Crystal & Symmetry & Theory & Remark & Result \\
\hline
AuIPo & No. 14 & ML-r2SCAN+rVV10 & - & minimal lattice thermal conductivity (k$_{min}$) 0.221 W/m-K \\
BiSb$_{2}$Sn & No. 166 & ML-r2SCAN+rVV10 & - & crystal density 7.95 g cm⁻³ \\
Ag$_{4}$Au$_{5}$Sr & No. 123 & ML-r2SCAN meta-GGA & probably metallic, and in good metals electrons carry most of the heat & minimal lattice thermal conductivity (k$_{min}$) 0.429 W/m-K \\
Br$_{6}$CuFeRb$_{2}$ & No. 225 & ML-r2SCAN+U+rVV10 shifted to the HSE06 gap & - & η$_{max}$ of an ideal 0.5 μm thick solar cell (direct transitions only) 20.4 % \\